Estimated by a model fitted to DFT

[ML-predicted HSE06 hybrid DFT] monoclinic HfO2 (P21/c), Fe on Hf's site next to interstitial N (remark: shallow levels aren't counted): (2-/3-) level's depth below the conduction band minimum = 2 eV
[ML-HSE06 hybrid DFT] β-gallium(III) oxide, defect pair of a bromine atom occupying an oxygen lattice site and a silicon atom occupying an oxygen lattice site (remark: shallow levels aren't counted): (3+/+) level's depth below the conduction band minimum = 2.02 eV
[ML-HSE06 hybrid DFT] ordered Hf0.5Zr0.5O2 (Pc), defect pair of a magnesium atom occupying a hafnium lattice site and a zinc atom occupying a zirconium lattice site, alloy with ordered site occupancy: binding energy of the complex (energy cost of separating the pair) for EF at the CBM = -0.58 eV
[ML-HSE06 hybrid DFT] anatase titanium dioxide (I41/amd), defect pair of an iodine atom occupying an oxygen lattice site and a magnesium atom occupying a titanium lattice site: binding energy of the complex (energy cost of separating the pair) for (I_O-Mg_Ti)⁻ formed from I_O⁺ + Mg_Ti²⁻ = 0.63 eV
[estimated HSE06 hybrid DFT] BN (boron nitride) (F-43m), defect pair of a boron vacancy defect and a lithium interstitial: binding energy of the complex (energy cost of separating the pair) for (Vac_B-Li_i)²⁻ formed from Vac_B³⁻ + Li_i⁺ = 5.55 eV
[ML-predicted HSE06 hybrid DFT] AlN (aluminum nitride), defect pair of a strontium atom occupying an aluminum lattice site and a chlorine interstitial (remark: shallow levels aren't counted): (-/2-) level relative to the valence band maximum = 3.75 eV
[ML-r2SCAN meta-GGA] SiC (F-43m), Lu migration by the vacancy mechanism, 3C, on C's site, paired with a vacancy of C, charge +3: migration barrier = 6.03 eV
[surrogate HSE06 hybrid DFT] monoclinic zirconium dioxide (P21/c), defect pair of a boron atom occupying a zirconium lattice site and an oxygen self-interstitial (remark: shallow levels aren't counted): (+/0) level relative to the valence band maximum = 1.4 eV
[ML-predicted HSE06 hybrid DFT] Ge (germanium), defect pair of a substitutional tin atom and a substitutional zinc atom: binding energy of the complex (energy cost of separating the pair) for EF at the VBM = 0.1 eV
[surrogate HSE06 hybrid DFT] Si (silicon), Ta_i diffusion, +2 charge state: migration barrier = 2.37 eV
[surrogate HSE06 hybrid DFT] ZnO (zinc oxide), defect pair of a carbon atom occupying an oxygen lattice site and a gallium atom occupying a zinc lattice site (remark: shallow levels aren't counted): (3+/+) level's depth below the conduction band minimum = 2.31 eV
[surrogate HSE06 hybrid DFT] corundum aluminum oxide (R-3c), C_i diffusion, +2 charge state: migration barrier = 2.47 eV
[surrogate HSE06 hybrid DFT] alpha-quartz silica, defect pair of a potassium interstitial and a potassium interstitial: binding energy of the complex (energy cost of separating the pair) for neutral pair from neutral constituents = 3.9 eV
[ML-estimated HSE06 hybrid DFT] GaAs (gallium arsenide), defect pair of a lutetium atom occupying a gallium lattice site and a silicon atom occupying an arsenic lattice site: binding energy of the complex (energy cost of separating the pair) for neutral pair from neutral constituents = 0.09 eV
[ML-HSE06 hybrid DFT] CuAu-I ordered InGaAs2 (P-4m2), F on As's site next to interstitial K, an ordered alloy (remark: shallow levels aren't counted): (+/-) level's depth below the conduction band minimum = 0.01 eV